Estimated by a model fitted to DFT

[ML-predicted r²SCAN+rVV10] hexagonal Nd (0001) grown on rhombohedral Bi (0001): work of separation = 1.62 J/m²
[ML-predicted r²SCAN+rVV10] orthorhombic LaYO3 (001) grown on zinc-blende AlSb (110): work of separation = 1.83 J/m²